Estimated by a model fitted to DFT

monoclinic hafnium oxide, complex of a Cr interstitial and a substitutional F impurity at the O site
functional: estimated HSE06
remark: shallow levels aren't counted
charge-state transition level (+4/+5) referenced to the VBM: 0.87 eV

α-alumina, complex of a substitutional Li impurity at the Al site and a substitutional Ge impurity at the Al site
functional: ML-predicted HSE06
remark: shallow levels aren't counted
charge-state transition level (+1/+2) referenced to the VBM: 0.39 eV